Estimates, from a fitted model

The ML-estimated energy of formation of Ce2SmNpAl2Ni3 equals -0.67 eV per atom.